| Compound | Space group | Method | Remark | Result |
|---|---|---|---|---|
| YGa0.25Lu0.75O3/SrHf0.5Sn0.5O3 heterojunction on a (001) YGa0.25Lu0.75O3 substrate | - | an ML model of a dielectric-dependent hybrid+SOC | this method failed a lab check | ΔEc (SrHf0.5Sn0.5O3 relative to YGa0.25Lu0.75O3) -0.04 eV |
| In0.75Ga0.25As0.6875P0.3125/Al0.5625Ga0.4375As0.375Sb0.625 heterojunction on a (001) In0.5Al0.5As substrate | - | ML-HSE06+SOC | this method failed a lab check | ΔEc (Al0.5625Ga0.4375As0.375Sb0.625 relative to In0.75Ga0.25As0.6875P0.3125) 1.00 eV |
| BaV2S6 | C222 | ML-DFT (r2SCAN) | - | ε∞ 7.57 |
| KNdSiSe4 | P-1 | ML-r²SCAN+rVV10 | - | hole effective mass 1.04 m₀ |
| KCl(100) covered by Al(100) | - | ML-r²SCAN+rVV10 | this method failed a lab check | ideal work of separation (W_sep) 0.24 J m-2 |
| melt-quenched amorphous aluminum hafnium magnesium oxide (Al0.62Hf0.32Mg0.06O1.63) | - | ML-r²SCAN+rVV10 | a learned potential made the glass | Young's modulus 153 GPa |
| In0.125Ga0.875As0.6875P0.3125/In0.375Al0.625As0.75Sb0.25 on In0.8125Al0.1875P(001) | - | ML-HSE06+SOC | this method failed a lab check | ΔEv (In0.125Ga0.875As0.6875P0.3125 relative to In0.375Al0.625As0.75Sb0.25) -0.09 eV |
| Na3CrF6 | P63/mmc | ML-DFT (r2SCAN) | - | ε∞ 2.00 |